Surrogate-model predictions

At the surrogate r2SCAN+rVV10 level, TbNiSb (110) with a Si3Ge (112) [diamond structure (110)] overlayer shows a work of separation of 2.09 J/m².

At the surrogate r2SCAN+rVV10 level, YB2 (10−11) with a Sc (0001) overlayer (remark: this method has passed no lab check, and failed one on pairs that react) shows a work of separation of 2.73 J/m².

At the surrogate r2SCAN+rVV10 level, BaMoO4 (001) with a SrHCl (001) overlayer shows a work of separation of 0.65 J/m².

At the surrogate r2SCAN+rVV10 level, I4/mmm Mn2Au(001) on Im-3m Cs(100) shows a work of separation of 0.87 J/m².

At the surrogate r2SCAN+rVV10 level, Ir(001) on LiCl(110) (rock salt structure) (remark: this method failed a lab check: a work of adhesion's change between two substrates) shows a work of separation of 0.71 J/m².

According to surrogate r2SCAN+rVV10, ErMg (100) with a Zr5Te4 (110) overlayer has a work of separation of 1.7 J/m².

According to surrogate r2SCAN+rVV10, NaTaO3 (001) with a La (001) overlayer (remark: this method failed a lab check: a work of adhesion's change between two substrates) has a work of separation of 1.4 J/m².

At the surrogate r2SCAN+rVV10 level, ThO2 (110) with a VIr3 (100) overlayer (remark: this method failed a lab check: work of separation) shows a work of separation of 2.05 J/m².